ML estimates for materials that may not exist:

melt-quenched amorphous cobalt-aluminum-boron (79 at.% Co, 5 at.% Al and 16 at.% B)
functional: ML-DFT-r2SCAN
remark: a learned potential made the glass; the modulus is about 15% above a fully relaxed glass's
tensile modulus: 169 GPa